Properties predicted by machine learning for possibly hypothetical materials (not calculations):

interface of In₀.₁₂₅Al₀.₈₇₅As₀.₂₅Sb₀.₇₅ with GaSb₀.₅As₀.₅ (substrate: GaSb(110)) / ML-HSE06+SOC (remark: this method failed a lab check) / electron barrier from the first layer into the second layer: -1.03 eV
interface of In₀.₅Al₀.₁₈₇₅Ga₀.₃₁₂₅As₀.₃₇₅P₀.₆₂₅ with In₀.₆₈₇₅Al₀.₃₁₂₅As₀.₁₈₇₅P₀.₈₁₂₅ (substrate: In₀.₆₈₇₅Ga₀.₃₁₂₅As(001)) / ML-HSE06+SOC (remark: this method failed a lab check) / electron barrier from the first layer into the second layer: 0.17 eV
interface of In₀.₃₇₅Al₀.₆₂₅As₀.₆₂₅P₀.₃₇₅ with Al₀.₆₂₅In₀.₃₇₅P (substrate: GaAs₀.₉₃₇₅P₀.₀₆₂₅(001)) / ML-HSE06+SOC (remark: this method failed a lab check) / electron barrier from the first layer into the second layer: -0.14 eV
interface of Al₀.₈₇₅In₀.₁₂₅P with Ge₀.₅₃₁₂₅Si₀.₄₆₈₇₅ (substrate: In₀.₂₅Ga₀.₇₅P(001)) / ML-HSE06+SOC (remark: this method failed a lab check) / electron barrier from the first layer into the second layer: 0.20 eV
interface of Ga₀.₅In₀.₅As with Al₀.₆₂₅Ga₀.₃₇₅As₀.₄₃₇₅Sb₀.₅₆₂₅ (substrate: GaAs(001)) / ML-HSE06+SOC (remark: this method failed a lab check) / electron barrier from the first layer into the second layer: 0.56 eV
GaAs/In0.0625Al0.875Ga0.0625As on In0.05Ga0.95As(001) / ML-HSE06+SOC (remark: this method failed a lab check) / electron barrier from the first layer into the second layer: 0.19 eV
interface of In₀.₆₈₇₅Ga₀.₃₁₂₅As₀.₁₈₇₅Sb₀.₈₁₂₅ with AlSb₀.₆₈₇₅As₀.₃₁₂₅ (substrate: GaSb(001)) / ML-HSE06+SOC (remark: this method failed a lab check) / electron barrier from the first layer into the second layer: 0.64 eV
interface of germanium with Al₀.₅₆₂₅In₀.₄₃₇₅As (substrate: In₀.₂₃₂₅Ga₀.₇₆₇₅P(001)) / ML-HSE06+SOC (remark: this method failed a lab check) / electron barrier from the first layer into the second layer: -0.08 eV
interface of Al₀.₇₅In₀.₂₅N with Ga₀.₃₁₂₅Al₀.₆₈₇₅N (substrate: ZnO(0001)) / ML-HSE06+SOC (remark: this method failed a lab check) / electron barrier from the first layer into the second layer: 0.66 eV
interface of Ge₀.₇₈₁₂₅Si₀.₂₁₈₇₅ with Ge₀.₂₈₁₂₅Si₀.₇₁₈₇₅ (substrate: Ge(110)) / ML-HSE06+SOC (remark: this method failed a lab check) / electron barrier from the first layer into the second layer: -0.28 eV
interface of InSb₀.₂₅As₀.₇₅ with Ga₀.₈₁₂₅Al₀.₁₈₇₅Sb (substrate: InP(001)) / ML-HSE06+SOC (remark: this method failed a lab check) / electron barrier from the first layer into the second layer: 0.99 eV
In0.625Ga0.375As/Al0.625Ga0.375As0.8125Sb0.1875 on AlAs0.0625P0.9375(001) / ML-HSE06+SOC (remark: this method failed a lab check) / electron barrier from the first layer into the second layer: 0.37 eV